Q: What does ML-r2SCAN on a learned potential's paths give for interstitial Se diffusion in rhombohedral Cr4SbSe8 (#166) (path: the easiest)?
A: The migration energy ΔE_m is 0.4 eV.

Task: estimate the ML-r2SCAN on a learned potential's paths result for interstitial Se diffusion in rhombohedral ZnMgSeS (#160) (ion charge: 1, path: the easiest).
Answer: migration energy ΔE_m 0.4 eV

Task: estimate the ML-r2SCAN+rVV10 on a learned potential's paths result for Y migration by the vacancy mechanism in YTaIr2Sb2 (Pmm2) (charge: -2, path: the easiest).
Answer: migration energy ΔE_m 2.6 eV

Task: estimate the ML-r2SCAN+rVV10 on a learned potential's paths result for interstitial Se diffusion in cubic Cd4Te3Se (#215) (path: the easiest).
Answer: migration energy ΔE_m 0.5 eV

Task: estimate the ML-r2SCAN+rVV10 on a learned potential's paths result for interstitial Ti diffusion in trigonal lead titanium tungsten oxide (PbTiWO6) (#163) (ion charge: 3, path: the easiest).
Answer: migration energy ΔE_m 1.6 eV

Q: What does ML-r2SCAN on a learned potential's paths give for migration of the Sc vacancy in monoclinic GaZn3ScLu6O15 (#15) (ion charge: 3, path: the easiest)?
A: The migration energy ΔE_m is 2.4 eV.

Task: estimate the ML-r2SCAN on a learned potential's paths result for migration of the Cu vacancy in orthorhombic intermetallic NaCu3Pd2Au (#59) (path: the easiest).
Answer: migration energy ΔE_m 0.8 eV

Q: What does ML-HSE06 on a learned potential's paths give for Mg migration by the interstitial mechanism in MgGeAs2 (I-42d) (charge: 2, path: the easiest)?
A: The migration energy ΔE_m is 0.5 eV.